Approximate values from a learned model (not first-principles results):

ML-DFT-HSE06 predicts that La2O2(CN2) (space group P-3m1) has an optical permittivity ε_opt of 3.72.